Estimates, from a fitted model

ML-estimated static dielectric constant
Ga4TiO8 (C2/m), 30.9
PbTi0.83Sn0.17O3, 169
Ba2Co0.63Ta0.37O4, 16.7
La0.6Y1.4O3, 16.0
Cs2SeMo3O12, 14.5
Si0.99Sn0.01, 11.7
Li3N6O12Rh, 5.5
SmGaO3, 19.6
Ca6ErO27TiV7, 12.0
POF3, 3.33
EuTaTe4 (#141), 15.8
Al0.99Cd0.01HO2, 8.8
CoAlGeO4(OH), 8.6
BaF8Rh2, 6.7
FeBi3W2O12, 42.4
AgBeF3, 9.9